Surrogate-model predictions

compound & system & functional & binding energy (positive if they attract) (Fermi level at the conduction band's bottom) [eV] \\
\hline
baddeleyite-type HfO2 & Se_O substitutional defect as a nearest neighbour of Sr substituting for Hf & surrogate HSE06 & 0.43 \\